Approximate values from a learned model for real and hypothetical materials (not calculations)

Calculations on tetragonal ScCoCu$_{4}$ZnAl [P4/mmm] with ML-r²SCAN yield an ε″ (interband, 1.5 eV) of 23.4.
With ML-r²SCAN, we obtain for tetragonal Hf$_{2}$Co$_{2}$AlI [I$\bar{4}$2d] a largest energy harvesting figure of merit e$_{31}$,f²/ε of 0.65 GPa.
Calculations on a neutral V$_\text{W}$ center in triclinic Ge$_{2}$Te$_{2}$WSeS$_{3}$ [P1] (W-rich growth conditions) with ML-r2SCAN+rVV10 yield a ΔM$_{tot}$ of 0.01 μ_B.
With ML-HSE06, we obtain for NaPdPaTe3 [Cmcm] a predicted lowest direct bandgap including spin-orbit interaction of 0.98 eV.
Calculations on monoclinic Sc$_{3}$Ag$_{4}$BO$_{8}$ [C2/m] with ML-r²SCAN yield a Debye temperature (Θ$_{D}$) of 361 K.
With ML-r²SCAN, we obtain for B2TiO5 [Pnma] an average ħω_LO of 98.7 meV.
Calculations on tetragonal Pt$_{3}$In [I4/mcm] with ML-r²SCAN yield a bulk modulus B of 213 GPa.
With ML-r2SCAN+rVV10, we obtain for monoclinic La$_{12}$Si$_{3}$Sb$_{4}$Te$_{8}$S$_{3}$ [P2/m] an ε″ (interband, 1.25 eV) of 4.66.
With ML-r²SCAN, we obtain for orthorhombic C2S [Pnma] an average phonon frequency of 414 cm⁻¹.
With ML-r²SCAN, we obtain for tetragonal CaRuRhSn$_{2}$ [I$\bar{4}$m2] a real part of the relative permittivity at 633 nm of -0.2.
Calculations on trigonal Sr$_{8}$In$_{3}$Ga$_{16}$SnGe$_{12}$ [P3m1] with ML-r²SCAN yield a cell volume per atom of 23.9 Å^3/atom.
With ML-r²SCAN, we obtain for tetragonal ScGa$_{6}$Au [P4/mmm] a dip reflectivity R$_{dip}$ of 68.3 %.
Calculations on hexagonal Ca$_{4}$Y$_{6}$Mg$_{2}$Ga$_{23}$Co$_{3}$ [P6$_{3}$/mmc] with ML-r²SCAN yield an ε″ (interband, 2 eV) of 26.3.
With ML-r²SCAN, we obtain for orthorhombic Ru$_{5}$Ni [Cmmm] a net spin moment of 0.000 μ_B/atom.
With ML-r2SCAN shifted to the HSE06 gap, we obtain for tetragonal Na$_{5}$MnO$_{2}$Te [P4/mmm] a static refractive index n(0) of 1.94.
Calculations on hexagonal Ba$_{3}$Ni(CFe)$_{3}$ [P6$_{3}$/m] with ML-r²SCAN yield a volume-specific absorption cross-section σ$_{abs}$/V of a small sphere in H₂O (700–1350 nm) of 6.38 μm²/μm³.